{"compound": "Ca5Sn2P6", "space_group": "Pbam", "method": "ML-r2SCAN", "electron band mass [m0]": 0.28}